Estimates for ideal, clean interfaces

rock-salt NdSb(100) grown on hexagonal WN(10-10) by ML-estimated r2SCAN+rVV10 => work of separation W_sep 1.37 J/m2